Estimates, from a fitted model

For each compound: ML-estimated band gap [eV]; ML-estimated thermal conductivity [W/mK]; ML-estimated linear thermal expansion coefficient [10⁻⁶ K⁻¹]; ML-estimated high-frequency dielectric constant
In<sub>0.62</sub>Ga<sub>0.8</sub>As<sub>0.38</sub>P<sub>0.2</sub> (R3m) is 0.74, 2.49, 12.0, 14.4
TlGa(CO)<sub>4</sub> is 3.35, 2.49, 16.1, 3.38
Rb<sub>2</sub>ZnCCl<sub>5</sub> is 5.03, 0.58, 35.5, 2.63
Al<sub>0.5</sub>Ga<sub>3.5</sub>Bi<sub>2</sub>O<sub>9</sub> is 2.93, 3.12, 8.8, 4.16
ZnGe<sub>0.98</sub>Si<sub>0.02</sub>N<sub>2</sub> is 3.19, 21.5, 4.9, 5.0
CaCe4Zr4O15 is 3.34, 2.12, 9.1, 4.29
KNdH<sub>2</sub>S<sub>2</sub>O<sub>9</sub> is 7.14, 1.27, 22.2, 2.65
In<sub>0.43</sub>Al<sub>0.57</sub>As is 1.72, 7.4, 5.1, 9.4
Rh<sub>4</sub>S<sub>5</sub> is 0.61, 7.1, 8.6, 17.2
NaGaSe<sub>2</sub> is 2.93, 1.62, 20.7, 5.4
CuCl2O6 is 3.32, 1.92, 29.2, 2.90
LiTlIn2Se4 is 1.80, 0.71, 11.8, 7.3
La<sub>0.1</sub>Y<sub>2.9</sub>Si<sub>5</sub>N<sub>9</sub>O is 4.03, 6.5, 4.7, 4.72
Sn<sub>0.99</sub>Ge<sub>0.01</sub>S is 1.13, 1.33, 15.1, 13.7
LiMgEuSe<sub>3</sub> is 1.84, 1.81, 14.0, 6.3
LiMg<sub>3</sub>AlS<sub>5</sub> is 4.64, 2.71, 10.0, 4.10